ML-r2SCAN gives Mn2RhAl6 (P-3m1) a resistivity times mean free path along worst axis of 24.6 ×10⁻¹⁶ Ω m².